Machine-learning estimates for known or invented materials (not simulated directly)

| Crystal | Symmetry | Case | Theory | Ionization potential [eV] |
|---|---|---|---|---|
| Li2SnGeS4 | Cm | (301) surface, from the bulk band edges | ML-HSE06 | 5.92 |